Machine-learned estimates follow: all values approximate what the named method would give, and none is a calculation or measurement. Some random noise has been added.

Density functional theory with ML-estimated r2SCAN meta-GGA puts the dopant segregation energy for the F_i defect at the junction of RhSi and SiGe(001) (remark: an idealized interface) at -1.2 eV.
Density functional theory with ML-estimated r2SCAN meta-GGA puts the segregation energy per dopant atom for one sulfur atom in place of a host Si atom at the plane of contact between Al0.6Ti0.4O1.7 and Si(001) (remark: an idealized interface; a learned potential made the glass) at -1.4 eV.
The ML-estimated r2SCAN meta-GGA value of the interface segregation energy (lowest-energy interface site minus semiconductor bulk site) for a substitutional sulfur atom at the Si(001) face beneath a layer of HfO2 (remark: an idealized interface; a learned potential made the glass) is -1.2 eV.
For reference, the ML-estimated r2SCAN meta-GGA segregation energy for an interstitial chlorine atom at the junction of Pd and Si(111) (remark: an idealized interface) is -2.9 eV.
Property: interfacial segregation energy (energy at the preferred interface site, taking the semiconductor interior as zero); system: HfGe on Si(111) with a single nitrogen atom replacing Si at the interface (remark: an idealized interface); ML-estimated r2SCAN meta-GGA value: -3.5 eV.
Next is an interstitial ruthenium atom at the interface of LaOs2 (relaxed from COD 1537874) on Si(111) (remark: an idealized interface), where ML-estimated r2SCAN meta-GGA puts the segregation energy at -2.28 eV.
The ML-estimated r2SCAN meta-GGA result for the segregation energy (negative when the best interface site is more stable than a site inside the semiconductor) of an extra manganese atom between lattice sites at the Zr3Si2 (U3Si2 type)/Ge(110) interface (remark: an idealized interface) is -2.7 eV.
For substitutional phosphorus on the Ge site at the Ge(111) face beneath a layer of PtGa2 (remark: an idealized interface), the interface segregation energy (lowest-energy interface site minus semiconductor bulk site) expected from ML-estimated r2SCAN meta-GGA is about -1.3 eV.
Method: ML-estimated r2SCAN meta-GGA; property: interfacial dopant segregation energy; structure: interstitial vanadium sitting between the Cr (bcc) film and the Ge(001) surface (remark: an idealized interface); value: -3.98 eV.
This section concerns NiZn on Si(001) with a single hydrogen interstitial at the interface (remark: an idealized interface), whose best-site segregation energy (interface minus semiconductor interior) in ML-estimated r2SCAN meta-GGA is -1.05 eV.
ML-estimated r2SCAN meta-GGA best-site segregation energy for a single palladium interstitial at the interface between ZrIr3 and Si(111) (remark: an idealized interface): about -2.22 eV.
Using ML-estimated r2SCAN meta-GGA, we find that the segregation energy (minimum dopant energy over interface sites minus its energy within the semiconductor) for one phosphorus atom in place of a host Ge atom sitting between the Mo (bcc) film and the Ge(001) surface (remark: an idealized interface) is -2.1 eV.
Applied to interstitial hafnium at the interface between Ti3Pt5 (relaxed from COD 1522192) and Si(110) (remark: an idealized interface), ML-estimated r2SCAN meta-GGA gives the energy of segregation (dopant at the optimal interface site minus dopant in the semiconductor) as -3.17 eV.
For reference, the ML-estimated r2SCAN meta-GGA segregation energy (negative when the best interface site is more stable than a site inside the semiconductor) for Pt2Si on Si(110) with an extra sulfur atom between lattice sites at the interface (remark: an idealized interface) is -1.0 eV.
For a single bismuth atom replacing Si at the interface of Si(111) with an overlayer of BaGe (remark: an idealized interface), the ML-estimated r2SCAN meta-GGA solute segregation energy (energy with the dopant at its preferred interface site less that with it in the semiconductor) is -1.4 eV.
